Q: What does ML-r²SCAN+rVV10 give for orthorhombic InMg6SbTe7Zn (No. 31)?
A: The volumetric mass density is 4.2 g/cm³.

Q: What does ML-r²SCAN give for tetragonal AgHfMg (No. 107)?
A: The volumetric mass density is 8.7 g/cm³.

Task: estimate the ML-r²SCAN+rVV10 result for Mg2ZnAs2 (P3m1).
Answer: volumetric mass density 4.4 g/cm³

Task: estimate the ML-optB86b-vdW result for tetragonal DyGe2Pt2 (No. 139).
Answer: volumetric mass density 13 g/cm³

Q: What does ML-r²SCAN give for cubic Cu6O8Zn (No. 225)?
A: The volumetric mass density is 5.3 g/cm³.

Task: estimate the ML-r²SCAN+rVV10 result for Gd3Rh2Au (Pmn21).
Answer: volumetric mass density 11 g/cm³

Task: estimate the ML-r²SCAN+rVV10 result for KGe2Te4 (P-1).
Answer: volumetric mass density 4.7 g/cm³

Task: estimate the ML-r²SCAN+U result for Sc7V7O24 (Fd-3m).
Answer: volumetric mass density 4.4 g/cm³